{"formula": "ordered In₀.₂₅Al₀.₇₅As", "sg": "P4̄3m, cubic", "case": "Alᵢ migration, ion charge: 3, path: the easiest", "xc": "ML-HSE06 on a learned potential's paths", "E_m [eV]": 1.4}
{"formula": "C₁₂H₁₆CoN₆O₂S₂", "sg": "P1̄, triclinic", "case": "neutral Co-site vacancy, Co-rich conditions", "xc": "ML-r²SCAN", "ΔE_f [eV]": 2.8}
{"formula": "Gd₄SrO₇", "sg": "P1̄, triclinic", "case": "neutral Sr-site vacancy, Sr-rich conditions", "xc": "ML-r²SCAN", "ΔE_f [eV]": 8.6}
{"formula": "a-SiO₂ with a Mn₃Ni metal gate", "xc": "ML-r²SCAN", "remark": "a learned potential made the glass", "unrelaxed work of separation [J/m²]": 1.0}